| crystal | symmetry | case | method | remark | result |
|---|---|---|---|---|---|
| Pd3P2S8(0001) on SiS2(010) | - | - | ML-r²SCAN+rVV10 with HSE06 band edges | - | valence band discontinuity ΔEv (positive if higher in the film) -0.22 eV |
| PtS | P42/mmc | Nd on Pt's site, in the growth that favours it most | ML-r²SCAN with HSE06 band edges | further charges may be stable | formation energy (EF = Eg/2) 1.52 eV |
| melt-quenched amorphous germanium-arsenic-antimony-selenium (12 at.% Ge, 54 at.% As, 15 at.% Sb and 19 at.% Se) | - | - | ML-r²SCAN | a learned potential made the glass | static k value 20.1 |
| SnPO4·B2O | C2/c | - | ML-r²SCAN+U and HSE06 | - | εs 8.5 |
| a-ZrO2/Rh3Hf interface | - | - | ML-r²SCAN | a learned potential made the glass | unrelaxed work of separation 2.61 J m-2 |
| RbH2AsO2 | Pnma | (210) surface, from the bulk band edges | ML-HSE | - | ionization potential 6.80 eV |
| LaGdO3 | Pnma | (100) surface | ML-r²SCAN | - | γ_surf 1.05 J m-2 |
| monolayer BiOCl on Tl(0001) | - | - | ML-r²SCAN+rVV10 | - | unrelaxed work of separation W_sep 0.33 J m-2 |
| Sb6AsP | Pm | - | ML-r²SCAN+rVV10 | - | shear elastic modulus 24.0 GPa |
| AlBeCo2 | Fm-3m | - | ML-r²SCAN | - | Drude plasma frequency 5.81 eV |
| Gd5Si3 contact to ZnO(10-10) | - | - | ML-r²SCAN with HSE06 band edges | this method failed a lab check; 4f levels left out | n-SBH -0.30 eV |
| bilayer In2Te3 | - | - | ML-r²SCAN+rVV10 | this method failed a lab check | interlayer separation energy 0.263 J m-2 |